C<sub>26</sub>H<sub>24</sub>Cl<sub>2</sub>CuN<sub>4</sub>O<sub>8</sub> (P-1); ML-HSE06; predicted energy band gap 3.5 eV
Sc<sub>4</sub>AlCo<sub>4</sub> (Immm), (112) surface plane; an ML model of the study of adsorption in HSE06 (starting from r2SCAN's structures); DFT-HSE06 adsorption energy of atomic hydrogen -1.1 eV